# Neural-network predictions for materials that may not exist (not simulated directly)

ML-r2SCAN gives Pd₄Pt₂Au₃ (C2/m) a plasma frequency of 4.7 eV.